{"compound": "Sr2Mn4In3Sb", "space_group": "P-4m2, no. 115", "method": "ML-r²SCAN", "cohesive energy [eV/atom]": 2.96}
{"compound": "Mn2Bi", "space_group": "Cmcm, no. 63", "method": "ML-r²SCAN", "cohesive energy [eV/atom]": 2.84}
{"compound": "Ca2YMgSe4", "space_group": "P2/m", "method": "ML-r²SCAN+rVV10", "cohesive energy [eV/atom]": 4.69}
{"compound": "MgLa8Zr7N16", "space_group": "R-3m", "method": "ML-r²SCAN", "cohesive energy [eV/atom]": 6.37}